C<sub>10</sub>H<sub>12</sub>N<sub>4</sub>O<sub>5</sub>S<sub>2</sub>Ca (space group C2/c, no. 15) / ML-HSE06 / estimated bandgap: 4.03 eV